# Machine-learning estimates for possibly hypothetical materials (not first-principles results)

crystal; space group; case; method; remark; ionization energy [eV]
(10-10) AgAlO2 surface; P6_3/mmc, No. 194; -; ML-r²SCAN; -; 5.3
BaTh2S5; P21/c; (010) surface; ML-r²SCAN+rVV10; -; 5.7
CeNb2Br6; P-1; (010) surface; ML-r²SCAN+rVV10; -; 4.9
(001) K2Ag2NpS4 surface; C2/m, No. 12; -; ML-r²SCAN; -; 2.6
(101) Bi7As3O18 surface; C2/m, No. 12; -; ML-r²SCAN; -; 5.8
(101) LiSrSb surface; Pnma, No. 62; -; ML-r²SCAN; -; 3.1
(0001) CuScHf2N4 surface; P-3m1, No. 164; -; ML-r²SCAN; -; 4.5
(100) Mg12SbTe10I surface; P-4m2, No. 115; -; ML-r²SCAN+rVV10; -; 5.6
(001) Tl2ThSe3 surface; C2/m, No. 12; -; ML-r²SCAN+rVV10; -; 4.8
Li2Se2; Pmma; (100) surface; ML-r²SCAN; -; 4.9
Er3Ga5O12; P21/m; (012) surface; ML-r²SCAN; 4f levels left out; 6.4
(01-12) WCl3 surface; R-3m, No. 166; -; ML-r²SCAN; -; 6.3
(10-11) Fe2Bi3RhO9 surface; R3m, No. 160; -; ML-r²SCAN; -; 4.6
(010) Rb2LiAlP2 surface; Ibam, No. 72; -; ML-r²SCAN; -; 1.4
GeSiSe3; P21/c; (011) surface; ML-r²SCAN+rVV10; -; 5.6
(010) LiVGeO4 surface; Pnma, No. 62; -; ML-r²SCAN; -; 4.7
(010) LiLuMgS3 surface; Cmcm, No. 63; -; ML-r²SCAN; -; 5.5
(101) LaAuTe2 surface; P-42_1m, No. 113; -; ML-r²SCAN+rVV10; -; 5.0
(001) RbK2LiGe3Si surface; P2_12_12_1, No. 19; -; ML-r²SCAN; -; 2.4
(100) MgHgSn2P4 surface; I-42m, No. 121; -; ML-r²SCAN+rVV10; -; 5.4
(111) Al8In7Te22 surface; C2, No. 5; -; ML-GGA-PBEsol; -; 5.1
(112) NaBa2SbF8 surface; I4/mmm, No. 139; -; ML-r²SCAN; -; 6.3
MgAl2ZrN4; Pc; (010) surface; ML-r²SCAN; -; 4.6
(100) MoIn2O6 surface; C2, No. 5; -; ML-r²SCAN; -; 7.4
CrO(PO4); Cc, No. 9; (13-3) surface; ML-r²SCAN+U; -; 7.7
(023) YCaZrN3 surface; Cmcm, No. 63; -; ML-r²SCAN; -; 3.3
FrRb4Au5; P4/mmm; (201) surface; ML-r²SCAN; -; 3.1
(102) Ca2BeBr2F4 surface; I-42m, No. 121; -; ML-r²SCAN+rVV10; -; 6.6
(110) Mg2CdSe3 surface; Cmc2_1, No. 36; -; ML-r²SCAN; -; 6.5
(111) Be2SiGeTe2O12 surface; P4/mmm, No. 123; -; ML-r²SCAN+rVV10; -; 7.4
(001) KPdVS4 surface; P4_2/mnm, No. 136; -; ML-r²SCAN+rVV10; -; 4.7
(013) Eu2Si2O7 surface; Pnma, No. 62; -; ML-r²SCAN; -; 6.3